Compound, Symmetry, System, Method, Remark, Result
amorphous Ta59Ge24Zr17 oxide, -, -, ML-r2SCAN+rVV10, a learned potential made the glass, density 6.43 g/cm³
monoclinic Nb2O5 (100) with a CuAu-I-type MnPt (101) overlayer, -, -, ML-r2SCAN+rVV10 with HSE06 band edges, this method failed a lab check, electron barrier 0.53 eV
"PbTiO3–PbTixGe1−xO3 (x = 0.5) heterointerface, (001) orientation, at the in-plane lattice constant of GdScO3", -, -, an ML model of a dielectric-dependent hybrid + spin-orbit coupling, this method failed a lab check, electron barrier from the first layer into the second 0.63 eV
HBaLaMoO6, P2_1, -, ML-hybrid DFT (HSE06), -, estimated band gap 4.08 eV
NaTlPu2Cl8, P2/m, "neutral vacancy on the Cl sublattice (VCl), Cl-rich", ML-r2SCAN+rVV10, -, formation energy 3.59 eV
TaAl3 on a SiGe (110) substrate, -, -, ML-r2SCAN with HSE06 band edges, this method failed a lab check, electron barrier 0.61 eV
Y15MgSc5Rh18, Cmmm, (010) surface, ML-RPBE, -, adsorption energy of H by RPBE -0.65 eV
"amorphous silicon-tellurium-sulfur (41 at.% Si, 17 at.% Te and 42 at.% S)", -, -, ML-r2SCAN+rVV10, a learned potential made the glass, formation energy -0.35 eV/atom
Os (0001) in contact with ScPO4 (100), -, -, ML-r2SCAN+rVV10 with HSE06 band edges, -, electron barrier 2.40 eV
amorphous Si32Mg2.2Ti2.2O49.6N14, -, -, ML-DFT (r2SCAN), a learned potential made the glass, formation energy -2.44 eV/atom
amorphous La22Si15.9O56.5N5.6, -, -, ML-DFT (r2SCAN), a learned potential made the glass, estimated gap with tail states 3.79 eV
Th2Ni2Al, Cmmm, -, ML-r2SCAN+rVV10, -, bulk modulus 101 GPa
OAl3, I4/mmm, "neutral O vacancy, O-rich", ML-DFT (r2SCAN), -, formation energy 4.50 eV
CaF2, Pnma, "Li on Ca's site, in the growth that favours it most", ML-r2SCAN with HSE06 band edges, further charges may be stable, formation energy with Fermi level in mid gap -1.74 eV
Cs2SiFe4O9, C2, -, ML-hybrid DFT (HSE06), -, estimated band gap 4.17 eV
amorphous Ge20Se21S59, -, -, ML-r2SCAN+rVV10, a learned potential made the glass, Young's modulus 11.6 GPa
Cr2SiO4, Fddd, -, ML-GW (G₀W₀@r2SCAN), -, estimated band gap 4.03 eV
1L-HfS2 contacted by In (001), -, -, ML-r2SCAN+rVV10, -, unrelaxed work of separation 0.45 J/m²
amorphous Si74Ta13Y7Sr6 oxide, -, -, ML-DFT (r2SCAN), a learned potential made the glass, formation energy -3.00 eV/atom
Cs2ReBr4F2, C2/m, -, ML-r2SCAN+rVV10, -, electron effective mass 25.6 m_e
Zn0.1875Cd0.8125Se/Al0.125Ga0.875As0.1875Sb0.8125 on InP(001), -, -, ML-HSE06 + spin-orbit coupling, this method failed a lab check, hole barrier from the first layer into the second -1.43 eV
"amorphous arsenic-antimony-selenium (42 at.% As, 6 at.% Sb and 52 at.% Se)", -, -, ML-r2SCAN+D3, a learned potential made the glass, formation energy -0.02 eV/atom
NaMgFeAs2P, Pmn2_1, (010) surface plane, an ML model of the study of adsorption in HSE06 (starting from r2SCAN's structures), -, adsorption energy of OH by HSE06 -0.54 eV
Ba3YP8F4, Pmmn, -, ML-DFT (r2SCAN), -, estimated band gap 0.00 eV